Estimates, from a fitted model

Columns: ML-estimated bulk modulus K [GPa]; ML-estimated atomic volume [Å³/atom]; ML-estimated rigidity modulus [GPa]; ML-estimated formation enthalpy [eV/atom]
NiAgSb | 110 17.1 36 -0.13
CoH | 200 6.5 100 0.01
Fe7Te8 | 33 21 20 -0.13
TaAl2 | 150 16.0 90 -0.27
ZnHF | 36 11.3 20 -1.28
TmTa10Mo8Au | 210 17.3 78 -0.18
Fe2Pd | 150 13.3 60 -0.07
YV2Cu3O7 | 110 12.3 37 -2.10
KInCr4O8 | 160 11.3 68 -2.28
F (fluorine) | 4.0 15.2 3.5 -0.22
Fe2.01Ni0.99As | 150 12.3 46 -0.18
K2CdMg2F8 | 61 13.9 32 -3.29
GdMn4Sb8 (space group I4/mmm) | 63 23 39 -0.33
AlAsRh | 140 15.7 55 -0.72
BeRhSn (space group F-43m) | 140 14.8 63 -0.45
La0.9Yb0.1 | 26 38 15 -0.05